## HgxCd1−xTe (x = 0.5625)/CdxMg1−xTe (x = 0.875) heterostructure, coherently strained to (001)-oriented CdTe
ML-HSE06 + spin-orbit coupling results
remark: this method failed a lab check
valence band lineup (Hg0.5625Cd0.4375Te measured from Cd0.875Mg0.125Te): 0.35 eV

## gallium antimonide/In0.375Al0.625P0.5Sb0.5 heterostructure, coherently strained to (110)-oriented GaSb
ML-HSE06 + spin-orbit coupling results
remark: this method failed a lab check
valence band lineup (GaSb measured from In0.375Al0.625P0.5Sb0.5): 0.58 eV

## InxGa1−xAs (x = 0.875)/InxGa1−xSb (x = 0.0625) heterostructure, coherently strained to (001)-oriented InP
ML-HSE06 + spin-orbit coupling results
remark: this method failed a lab check
valence band lineup (In0.875Ga0.125As measured from In0.0625Ga0.9375Sb): -0.76 eV

## In0.375Ga0.625As/In0.25Ga0.75Sb on InAs(110)
ML-HSE06 + spin-orbit coupling results
remark: this method failed a lab check
valence band lineup (In0.375Ga0.625As measured from In0.25Ga0.75Sb): -0.56 eV

## Cd0.3125Mg0.6875S0.8125Se0.1875/gallium arsenide heterostructure, coherently strained to (001)-oriented GaAs
ML-HSE06 + spin-orbit coupling results
remark: this method failed a lab check
valence band lineup (Cd0.3125Mg0.6875S0.8125Se0.1875 measured from GaAs): -1.87 eV

## In0.5625Al0.4375As0.4375P0.5625/In0.5Al0.3125Ga0.1875P on Al0.375Ga0.625As(001)
ML-HSE06 + spin-orbit coupling results
remark: this method failed a lab check
valence band lineup (In0.5625Al0.4375As0.4375P0.5625 measured from In0.5Al0.3125Ga0.1875P): 0.29 eV

## HgxZn1−xSe (x = 0.6875)/InAs1−xPx (x = 0.25) heterostructure, coherently strained to (001)-oriented InP
ML-HSE06 + spin-orbit coupling results
remark: this method failed a lab check
valence band lineup (Hg0.6875Zn0.3125Se measured from InAs0.75P0.25): -0.25 eV

## AlxGa1−xSb (x = 0.625)/InxAl1−xSb (x = 0.1875) heterostructure, coherently strained to (001)-oriented GaSb
ML-HSE06 + spin-orbit coupling results
remark: this method failed a lab check
valence band lineup (Al0.625Ga0.375Sb measured from In0.1875Al0.8125Sb): 0.02 eV

## InAs1−xPx (x = 0.3125)/Si1−xGex (x = 0.3125) heterostructure, coherently strained to (001)-oriented In0.75Al0.25As
ML-HSE06 + spin-orbit coupling results
remark: this method failed a lab check
valence band lineup (InAs0.6875P0.3125 measured from Si0.6875Ge0.3125): -0.36 eV

## GaAs/In0.3125Al0.6875As0.9375P0.0625 on GaAs(001)
ML-HSE06 + spin-orbit coupling results
remark: this method failed a lab check
valence band lineup (GaAs measured from In0.3125Al0.6875As0.9375P0.0625): 0.28 eV

## Si1−xGex (x = 0.8125)/Si1−xGex (x = 0.96875) heterostructure, coherently strained to (001)-oriented Si0.25Ge0.75
ML-HSE06 + spin-orbit coupling results
remark: this method failed a lab check
valence band lineup (Si0.1875Ge0.8125 measured from Si0.03125Ge0.96875): -0.16 eV

## In0.1875Al0.8125As0.375Sb0.625/In0.875Al0.125As0.5625Sb0.4375 heterostructure, coherently strained to (001)-oriented InAs
ML-HSE06 + spin-orbit coupling results
remark: this method failed a lab check
valence band lineup (In0.1875Al0.8125As0.375Sb0.625 measured from In0.875Al0.125As0.5625Sb0.4375): -0.27 eV

## In0.9375Al0.0625As0.875Sb0.125/Al0.125Ga0.875Sb on InAs(110)
ML-HSE06 + spin-orbit coupling results
remark: this method failed a lab check
valence band lineup (In0.9375Al0.0625As0.875Sb0.125 measured from Al0.125Ga0.875Sb): -0.46 eV

## Si0.75Ge0.25/In0.125Al0.875P on Si0.5Ge0.5(001)
ML-HSE06 + spin-orbit coupling results
remark: this method failed a lab check
valence band lineup (Si0.75Ge0.25 measured from In0.125Al0.875P): 0.83 eV

## In0.5625Al0.25Ga0.1875As/InAs on InP(110)
ML-HSE06 + spin-orbit coupling results
remark: this method failed a lab check
valence band lineup (In0.5625Al0.25Ga0.1875As measured from InAs): -0.31 eV

## Al0.75Ga0.25P/GaAs0.5Sb0.5 on GaP(001)
ML-HSE06 + spin-orbit coupling results
remark: this method failed a lab check
valence band lineup (Al0.75Ga0.25P measured from GaAs0.5Sb0.5): -1.79 eV